Estimates for ideal, clean interfaces

compound & functional & remark & work of separation [J/m2] \\
\hline
D03 LaMg$_3$(110)/A15 Nb$_3$Au(100) & estimated r2SCAN+rVV10 & - & 2.69 \\
trigonal Te(10$\bar{1}$0)/orthorhombic Rb$_2$S$_3$(100) & estimated r2SCAN+rVV10 & - & 0.31 \\
orthorhombic As$_2$SO$_6$(001)/orthorhombic BeSiN$_2$(100) & estimated r2SCAN+rVV10 & - & 1.19 \\
CoAl(110) in contact with Ca-terminated orthorhombic perovskite-structured CaTiO$_3$(010) & estimated r2SCAN+rVV10 & this method failed a lab check: a work of adhesion's change between two substrates & 0.94 \\
NaCl-type TbN(100)/monoclinic ScTaO$_4$(010) & estimated r2SCAN+rVV10 & - & 1.7 \\
Fd-3m YPt2(110) on P63/mcm Hf5Si3(10-10) & estimated r2SCAN+rVV10 & - & 4.77 \\
fcc Cu(110)/face-centered cubic Rh(111) & estimated r2SCAN+rVV10 & - & 3.76 \\
Ccce AuSn4(001) on R-3m TlErS2(0001) & estimated r2SCAN+rVV10 & this method failed a lab check: work of separation & 0.36 \\
cubic ScPt$_3$(100)/tetragonal MnGa(001) & estimated r2SCAN+rVV10 & - & 5.25 \\
body-centered cubic Na(110)/monoclinic SrAl$_4$O$_7$(100) & estimated r2SCAN+rVV10 & this method failed a lab check: work of separation & 0.67 \\
rhombohedral Pt$_3$Te$_4$(0001)/trigonal Ta$_2$C(0001) & estimated r2SCAN+rVV10 & - & 2.27 \\
hexagonal Re(10$\bar{1}$0)/cubic LaN(100) & estimated r2SCAN+rVV10 & this method failed a lab check: work of separation & 2.39 \\
Fm-3m Ni(111) on P-3m1 ZrTe2(0001) & estimated r2SCAN+rVV10 & - & 1.43 \\
tetragonal Fe$_2$B(101)/γ-Ni(110) & estimated r2SCAN+rVV10 & - & 4.8 \\
tetragonal NbTe$_4$(100)/cubic TiC(100) & estimated r2SCAN+rVV10 & - & 0.65 \\
Sb(0001) in contact with tugarinovite-structured MoO$_2$($\bar{1}$01) & estimated r2SCAN+rVV10 & this method has passed no lab check, and failed one on pairs that react & 0.33 \\
cubic NiMnSb(110)/C49 HfGe$_2$(021) & estimated r2SCAN+rVV10 & - & 2.05 \\
CrB-type NiB(111)/cubic PtP$_2$(110) & estimated r2SCAN+rVV10 & this method failed a lab check: work of separation & 2.09 \\
Fm-3m Na2S(111) on P4/nmm LaOF(101) & estimated r2SCAN+rVV10 & - & 0.44 \\
P63/mmc Ho(0001) on P63/mmc Dy(0001) & estimated r2SCAN+rVV10 & - & 2.39 \\
P21/m ZrTe3(001) on Fm-3m Pt(111) & estimated r2SCAN+rVV10 & - & 1.63 \\
Pu2C3-type Y$_2$C$_3$(110)/cubic PbS(110) & estimated r2SCAN+rVV10 & this method failed a lab check: work of separation & 1.89 \\
orthorhombic Cr$_3$C$_2$(001)/cubic SrTiO$_3$(100) & estimated r2SCAN+rVV10 & this method failed a lab check: work of separation & 3.11 \\
hexagonal WC(10$\bar{1}$0)/tetragonal MgSiAs$_2$(101) & estimated r2SCAN+rVV10 & this method failed a lab check: work of separation & 1.77 \\